ML-r2SCAN+rVV10 gives single-layer SnO on an Au(100) electrode an unrelaxed work of adhesion of 1.31 J/m².
ML-r2SCAN+rVV10 gives single-layer SnO on a Cu(111) electrode an unrelaxed work of adhesion of 1.25 J/m².
ML-r2SCAN0 gives BeAl2O4 (beryllium aluminum oxide) in Fd-3m, #227 a high-frequency dielectric constant of 2.87.
ML-r2SCAN+rVV10 with HSE06 band edges predicts that Fm-3m Co2MnGe(100) on C2/m As2Te3(001) (remark: this method failed a lab check) has an electron Schottky barrier of 0.11 eV.